Provenance: each value below was estimated by a machine-learned model emulating the named method, and none was calculated or measured. Some random noise has been added.

The estimated DFT-HSE06 number for the incremental binding energy (separate cluster and interstitial minus the combined complex, all neutral) of an interstitial Pt atom added to a complex of one vacancy and four Bi on adjoining lattice sites in germanium (Ge) is about 0.7 eV.
What does estimated DFT-HSE06 give for the binding energy of the complex for neutral defects (energy cost of separating the pair) of a complex of the platinum interstitial and the sodium interstitial (Ptᵢ–Naᵢ) in diamond-cubic germanium? about 1.1 eV.
The entry for one Ru atom in an interstitial position bound to a cluster of four S substituted next to a vacancy in diamond cubic Si (Fd-3m) records the estimated DFT-HSE06 capture energy (drop in energy on adding one neutral interstitial to the neutral cluster) as 1.2 eV.
For the zinc-sulfur pair (Zn_i–S_i) in α-Ge, the binding energy (positive if they attract) (between neutral defects) at the estimated DFT-HSE06 level of theory is 1.3 eV.
Modelling Ca incorporated on the Si sublattice next to Ba incorporated on the Ge sublattice in zinc-blende Si0.5Ge0.5 (No. 216, an ordered alloy) with estimated DFT-HSE06, one finds that the binding energy (neutral defects, positive = bound) is 2.3 eV.
Method: estimated DFT-HSE06; property: E_bind for neutral pair from neutral constituents (positive = bound); structure: the Nb-Cu pair (Nb_Si–Cu_Ge) in zinc-blende SiGe (compositionally ordered alloy); value: about 1.9 eV.
Estimated DFT-HSE06 predicts the interstitial detachment energy (cost of moving the added interstitial far from the cluster, all species neutral) for the vacancy-dopant cluster Zn2V in α-Ge after capturing interstitial Cu to be 2.55 eV.
When the complex formed when C at an interstitial site joins the vacancy-dopant cluster BiV in diamond-cubic Ge (Fd-3m) is treated with estimated DFT-HSE06, the incremental binding energy (separate cluster and interstitial minus the combined complex, all neutral) is 3.9 eV.
For F on the Ge site paired with a B interstitial defect (F_Ge–B_i) in zinc blende Si0.5Ge0.5 (F-43m, No. 216, ordered alloy), the estimated DFT-HSE06 Eb (energy cost of separating the pair) for neutral defects is 4.17 eV.
With estimated DFT-HSE06, the complex binding energy for neutral pair from neutral constituents (positive = bound) for substitutional Br adjacent to substitutional Sb in Si-I is about 1.3 eV.
Within estimated DFT-HSE06, the association energy for neutral pair from neutral constituents (energy released on pairing) for the (N_Ge + Alᵢ) complex in diamond-cubic Ge comes to about 3.13 eV.
As for a vanadium substitutional on Si adjacent to a Nb substitutional on Ge in zinc-blende SiGe (F-43m, ordered alloy), the E_bind (positive means attraction) for neutral defects with estimated DFT-HSE06 comes out at about 1.49 eV.
The binding energy (positive if they attract) (between neutral defects) that estimated DFT-HSE06 assigns to the complex formed by Pt on a lattice site and a H interstitial in α-Ge is 2.07 eV.
Modelling the vacancy-dopant cluster In3PV in diamond cubic elemental silicon with estimated DFT-HSE06, one finds that the overall cluster binding energy (all species neutral, positive when more stable than the fully separated parts) is 6.7 eV.
For reference, the estimated DFT-HSE06 neutral-interstitial binding energy for an interstitial C atom held at a vacant site bordered by four Mg in substitutional positions in diamond cubic Si (Fd-3m) is 2.1 eV.
The estimated DFT-HSE06 number for the total binding energy (energy released on assembling the neutral cluster from isolated neutral defects) of a cluster of three Al and one Sn substituted next to a vacancy in Si is 4.35 eV.
The estimated DFT-HSE06 functional places the total binding energy (neutral cluster relative to all its separate neutral parts, positive if bound) for a vacancy decorated with three Al and one Mg on adjacent substitutional sites in Si at 5.3 eV.
Estimated DFT-HSE06 predicts the interstitial trapping energy for interstitial C added to a vacancy whose nearest neighbours include one Bi in Ge (remark: all defects neutral) to be 3.41 eV.
